Predictions of a model fitted to DFT for known or invented materials (not first-principles results).

ML-r²SCAN+rVV10 with HSE06 band edges run on aluminum phosphide (110) covered by CaMg₂Bi₂(0001) finished: hole barrier from CaMg₂Bi₂ into AlP = 1.79 eV
ML-r²SCAN+rVV10 with HSE06 band edges run on hexagonal gallium nitride (101̄0) covered by barium oxide (100) finished: hole barrier from BaO into GaN = -0.58 eV
ML-r²SCAN+rVV10 with HSE06 band edges run on yttrium oxyorthogermanate (201̄) covered by zinc telluride (110) finished: hole barrier from ZnTe into Y₂GeO₅ = 2.93 eV
ML-r²SCAN+rVV10 with HSE06 band edges run on Cu₃AsS₄(010) covered by tellurium trioxide (0001), lattice match 2 finished: hole barrier from TeO₃ into Cu₃AsS₄ = -2.49 eV